The numbers that follow are not calculations or measurements: all are machine-learned estimates of what the specified method would give. Some random noise has been added.

The neutral-pair binding energy (positive when the pair is more stable than its separate neutral parts) that surrogate HSE06 assigns to a defect pair in GaSb (F-43m) with substitutional P on the Sb site next to one Au atom in place of a host Ga atom is about 0.2 eV.
Surrogate HSE06 predicts the binding energy (cost of moving the two defects far apart, all species neutral) for an extra W atom between lattice sites adjacent to one Sb atom in place of a host O atom in α-Al2O3 to be 5.1 eV.
For the product of one Nb atom in an interstitial position falling into a vacant O site in bixbyite Y2O3, surrogate HSE06 gives the neutral-pair binding energy as about 1.76 eV.
Our surrogate HSE06 estimate of the pair binding energy (energy of the isolated neutral defects minus that of the neutral pair) for a complex of Re at a site normally held by Ga and the V_Ga defect at nearest-neighbour separation in β-Ga2O3 is 2.9 eV.
Next is rutile GeO2 with La occupying one Ge site sitting right next to the Si_Ge substitutional defect (remark: all defects neutral), where surrogate HSE06 puts the defect-defect binding energy at 0.7 eV.
Turning to a complex of one Br atom in place of a host O atom and the B_i defect at nearest-neighbour separation in MgO, the surrogate HSE06 binding energy (separated minus paired, all defects neutral) amounts to 0.7 eV.
Going by surrogate HSE06, the complex binding energy (sum of the two neutral formation energies minus that of the neutral pair) for Fe at a site normally held by Ge directly beside the F_i defect in quartz-type GeO2 should be 2.2 eV.
The surrogate HSE06 value of the pairing energy (isolated neutral defects minus neutral pair, positive if bound) for interstitial Cr and interstitial Hf on neighbouring sites in CdTe is 1.76 eV.
[surrogate HSE06] The neutral-pair binding energy for an interstitial Ta atom with Ta at an interstitial site as its nearest neighbour in zinc-blende GaSb is 1.17 eV.
For a system consisting of a single Sc atom replacing Mg in the first coordination shell of Br on the O sublattice in rock-salt MgO (remark: all defects neutral), the surrogate HSE06 defect-defect binding energy is 0.0 eV.
